Machine-learning estimates, not calculations

Compound, Case, Method, Activation energy for migration [eV]
ZnS, "diffusing Si interstitials [+2], zinc-blende", ML-estimated r2SCAN, 0.91